These calculated values have been blurred a little, so none is exact

Formula & Space group & System & Functional & Remark & Result \\
\hline
alpha-Al2O3 & - & nearest-neighbour pair of C substituting for Al and the V_Al defect & approximate HSE06 & C_Al–v_Al(-3) may not be converged; C_Al–v_Al(-4) may not be converged & E(-3/-4) − E_VBM 6.5 eV \\
wurtzite GaN & P63mc & B atom occupying a Ga site paired with In substituting for Ga & approximate HSE06 & - & binding energy evaluated at mid-gap 0.21 eV \\